Predictions of a model fitted to DFT for known or invented materials.

ML-r2SCAN+rVV10 with HSE06 band edges gives a HfRu(100) contact to MgPSe3(0001), lattice match 2 (remark: this method failed a lab check) an electron Schottky barrier of 1.52 eV.